Ca₂GaO₆Sb [P2₁/c] | ML-hybrid DFT (HSE06) | estimated band gap: 4.31 eV
defect chalcopyrite magnesium gallium selenide | ML-GW (G0W0 from r²SCAN) | estimated band gap: 3.52 eV
AlBO₄Zn [Pnma] | ML-hybrid DFT (HSE06) | estimated band gap: 6.14 eV
Bi₂Ge₂O₇ [Fd3̄m] | ML-GW (G0W0 from r²SCAN) | estimated band gap: 4.09 eV
K₂Mo₃Se₄ [Pm3̄m] | ML-HSE06+D3 | estimated band gap: 0.78 eV
ClO₁₂Rb₂Sb₄Y [P3̄1c] | ML-hybrid DFT (HSE06) | estimated band gap: 4.21 eV
Bi₈Mn₈RhSe₃₂Y₇ [C2/m] | ML-HSEsol | estimated band gap: 1.34 eV
ordered Zn₀.₅Cd₀.₅S [Pna2₁] | ML-DD-RSH-CAM with spin-orbit coupling | estimated band gap: 3.33 eV
RaMnAsO6 [P312] | ML-hybrid DFT (HSE06) | estimated band gap: 0.00 eV
BeBi₂Ni₃O₁₆Sr₂ [P1̄] | ML-hybrid DFT (HSE06) | estimated band gap: 2.09 eV
Ba3ScTi2O9 [Cmcm] | ML-hybrid DFT (HSE06) | estimated band gap: 0.00 eV
Br₆InMnY [P3̄1c] | ML-hybrid DFT (HSE06) | estimated band gap: 3.59 eV
ThAgAsS [P4/nmm] | ML-G0W0 with spin-orbit coupling | estimated band gap: 0.38 eV
NdNi4Bi3Br4O8 [I4mm] | ML-DD-r²SCANH with spin-orbit coupling (remark: 4f levels left out) | estimated band gap: 2.49 eV
NaAg3Hg2Cl8 [Pmn21] | ML-hybrid DFT (HSE06) | estimated band gap: 2.52 eV
BaMg₂SnTe₄ [Cmcm] | ML-hybrid DFT (HSE06) | estimated band gap: 1.07 eV
Br₁₂Cl₆PdPt₂Rb₆ [I4/mmm] | ML-hybrid DFT (HSE06) | estimated band gap: 1.65 eV
InO₆RhSr₃ [R3̄c] | ML-GW (G0W0 from r²SCAN) | estimated band gap: 3.35 eV
Sc2GaBiO6 [P21/c] | ML-hybrid DFT (HSE06) | estimated band gap: 4.11 eV
TiAl35As18P18 [Pm] | ML-hybrid DFT (HSE06) | estimated band gap: 1.44 eV
SrBi2Te2Se2 [Pnma] | ML-HSE06+D3 | estimated band gap: 1.25 eV
BeF₂₄Fe₆N₄O₄ [P1̄] | ML-hybrid DFT (HSE06) | estimated band gap: 3.22 eV
Cs₆Ga₄Te₂₅ [C2/m] | ML-hybrid DFT (HSE06) | estimated band gap: 1.37 eV
O₄V₂Zn [P1] | ML-HSE06+D3 | estimated band gap: 2.59 eV
CdKS₃Sc [C2/c] | ML-hybrid DFT (HSE06) | estimated band gap: 3.11 eV
chalcopyrite zinc tin antimonide | ML-hybrid DFT (HSE06) | estimated band gap: 0.52 eV
cesium hypophosphite [C2/c] | ML-hybrid DFT (HSE06) | estimated band gap: 6.74 eV
Al₇O₂₄RhY₈ [P1̄] | ML-hybrid DFT (HSE06) | estimated band gap: 4.33 eV
C14H16CoO9 [P-1] | ML-hybrid DFT (HSE06) | estimated band gap: 3.51 eV
As₄Cu₂Mg₂Sr₃ [P3̄m1] | ML-hybrid DFT (HSE06) | estimated band gap: 0.97 eV
C₂GaHf₂Zr₂ [R3m] | ML-hybrid DFT (HSE06) | estimated band gap: 0.00 eV
C₄IrN₄Y [I4/m] | ML-hybrid DFT (HSE06) | estimated band gap: 3.67 eV